# Learned estimates of DFT results for possibly hypothetical materials (not calculations)

ML-DFT-r2SCAN gives rhombohedral Al₂Nb₇TaSc₃ (R3m, no. 160) a second-order elastic constant C12 of 105 GPa. ML-r2SCAN+rVV10 gives rhombohedral NpNaSe₂ (R3̄m, no. 166) an effective hole mass parallel to the ab plane of 0.72 m_e. ML-r2SCAN shifted to the HSE06 gap gives Rb2GaHF4 (Ama2) a refractive index at a wavelength of 589 nm of 1.46. ML-DFT-r2SCAN gives rhombohedral AuNb₂Si (R3m, no. 160) a R(633 nm) of 53.7 %.